Properties predicted by machine learning for materials that may not exist.

| formula | symmetry | system | theory | remark | IP [eV] |
|---|---|---|---|---|---|
| K$_2$AgAs(100) slab | Cmcm, No. 63 | - | ML-r2SCAN+rVV10 | - | 2.0 |
| Sr2MoO5 | C2/m | (11-2) surface | ML-DFT-r2SCAN | - | 5.7 |
| La$_3$Sc$_5$O$_{12}$(210) slab | Fm-3m, No. 225 | - | ML-DFT-r2SCAN | - | 5.0 |
| Li$_2$EuSiO$_4$(10-10) slab | P3$_1$21, No. 152 | - | ML-DFT-r2SCAN | - | 1.6 |
| Al7SbTe16O44 | P1 | (11-2) surface | ML-DFT-r2SCAN | - | 6.2 |
| BaBeTe2 | P-4m2 | (112) surface | ML-r2SCAN+rVV10 | - | 4.6 |
| PtCrSnO$_6$(110) slab | P4$_2$nm, No. 102 | - | ML-DFT-r2SCAN | - | 6.6 |
| FeI$_3$Cl$_6$(100) slab | Pm, No. 6 | - | ML-r2SCAN+rVV10 | - | 6.7 |
| In$_2$MoO$_6$(110) slab | P4$_2$/mnm, No. 136 | - | ML-r2SCAN+rVV10 | - | 7.3 |
| NdSbO4 | P2/c | (010) surface | ML-DFT-r2SCAN | 4f levels left out | 7.3 |
| Fe$_2$GeO$_5$(011) slab | P-1, No. 2 | - | ML-DFT-r2SCAN | - | 6.5 |
| Th$_3$SiS$_8$(001) slab | I-42m, No. 121 | - | ML-r2SCAN+rVV10 | - | 6.3 |
| Li$_3$GaRh$_2$O$_6$(11-20) slab | P-3m1, No. 164 | - | ML-DFT-r2SCAN | - | 4.7 |
| Ga$_3$N$_2$O$_2$F$_{11}$(001) slab | P-1, No. 2 | - | ML-r2SCAN+rVV10 | - | 8.1 |
| SrCaH4 | P-1 | (100) surface | ML-DFT-r2SCAN | - | 5.1 |
| Cu2Hg3Li2S2Cl6 | P-1 | (001) surface | ML-DFT-r2SCAN | - | 5.8 |